Rough figures, taken from calculations and perturbed at random

* diamond cubic Si, In on Si's site next to N on Si's site: approximate HSE06 (remark: at or just beyond a band edge in HSE06) thermodynamic 0/-1 level above the valence band 1.74 eV
* o-HfO2 [Pca21], F on the O sublattice in the first coordination shell of N occupying one O site: approximate HSE06 (remark: the host may rearrange around F_O–N_O(+6); F_O–N_O(+6) may not be converged; F_O–N_O(+5) may not be converged) +6/+5 charge-state transition energy above the VBM 0.84 eV
* alpha-Al2O3 [R-3c], complex of Cl replacing an O atom and a V_O vacancy: approximate HSE06 energy of the +2/+1 transition above the valence band top 3.56 eV
* β-Ga2O3, nearest-neighbour configuration of the Mg-on-Ga substitution and the Al-on-Ga substitution: approximate HSE06 ε(+1/0) referenced to the valence band edge 0.58 eV
* alpha-quartz SiO2 [P3221], Ga_Si-Sn_Si complex: approximate HSE06 (remark: some electrons of Ga_Si–Sn_Si(-2) may be the host's own) -1/-2 level relative to the VBM 7.09 eV